{"compound": "amorphous Zr48La24Ir16Ta12 oxide", "method": "ML-r2SCAN+rVV10", "remark": "a learned potential made the glass", "density [g/cm3]": 6.5}
{"compound": "Sr2Ga4Pd3Rh3Au10", "space_group": "I4mm", "method": "ML-DFT (r2SCAN)", "plasma frequency [eV]": 3.6}
{"compound": "intermetallic Rh2VMg", "space_group": "I4/mmm", "system": "Mg–V antisite pair, charge: 0", "method": "ML-DFT (r2SCAN)", "energy required to interchange two atoms on nearby lattice sites [eV]": 0.4}
{"compound": "monolayer HfSe2 on VTe2", "method": "ML-r2SCAN+rVV10 with HSE06 band edges", "remark": "this method failed a lab check", "electron injection barrier [eV]": 0.3}
{"compound": "Sr3Al2Ge3O12", "space_group": "Ia-3d", "method": "ML-DFT (r2SCAN)", "m_h* [mₑ]": 5}
{"compound": "IrNiB", "space_group": "P4/mbm", "method": "ML-r2SCAN, quasi-harmonic to first order", "r2SCAN-calculated average linear thermal expansivity at T = 300 K [×10⁻⁶ K⁻¹]": 8}
{"compound": "W4CO", "space_group": "C2/c", "method": "ML-DFT (r2SCAN)", "remark": "without LO-TO splitting", "highest optical phonon frequency at Γ [cm^-1]": 716}
{"compound": "Pd2B/AlGaAs2(110) Schottky contact", "method": "ML-DFT (r2SCAN)", "specific interfacial energy [J m⁻²]": 0.5}